These calculated values have been blurred a little, so none is exact

formula	symmetry	system	functional	binding energy of the complex for O_N⁺¹ + P_Si⁺¹ -> (O_N-P_Si)⁺² (isolated defects minus complex) [eV]
β-Si3N4	P63/m	O on N's site next to P on Si's site	approximate HSE06	-1.16